crystal & space group & system & functional & result \\
\hline
triclinic Ca₄BeV₂Sn₂O₁₉ & P1̄ & - & ML-DFT-r2SCAN & atomization energy per atom 5.24 eV per atom \\
Rb4CaBr6 & R-3c & (10-14) surface, from the bulk band edges & ML-DFT-HSE06 & conduction band minimum below the vacuum level 0.99 eV \\
Ce7Ho & P6/mmm & - & ML-DFT-r2SCAN & DOS at the Fermi level 1.49 per eV per atom \\
orthorhombic BiSeI & Pnma & - & ML-r2SCAN+rVV10 & predicted direct gap Eg,dir with spin-orbit coupling included 1.13 eV \\
tetragonal Ca₂LuZn₆Pt₂ & P4₂/mnm & - & ML-DFT-r2SCAN & interband ε2 at 0.75 eV 59 \\
triclinic KPr(SeO₄)₂ & P1̄ & - & ML-DFT-r2SCAN & maximum phonon gap 308 cm-1 \\
cubic SrZnGe & P2₁3 & - & ML-DFT-r2SCAN & atomization energy per atom 2.85 eV per atom \\
(011̄)-oriented triclinic Ra₂UO₂(PO₄)₂ surface & P1̄ & from the bulk band edges & ML-DFT-r2SCAN & conduction band minimum below the vacuum level 4.26 eV \\
tetragonal Ti₄V₃Zn₉Pd₆ & P4/mmm & - & ML-DFT-r2SCAN & real part of the dielectric function at 633 nm -3.0 \\
tetragonal LaZn₂Ge₂ & P4/nmm & - & ML-DFT-r2SCAN & density ρ 6.95 g/cm³ \\
CsNaPtC4I2N4 & P3m1 & - & ML-r2SCAN shifted to the HSE06 gap & Abbe number 11.7 \\
orthorhombic Ba₂Ca₃V₃W₃ & Amm2 & - & ML-DFT-r2SCAN & predicted electronic band gap Eg with SOC included 0.00 eV \\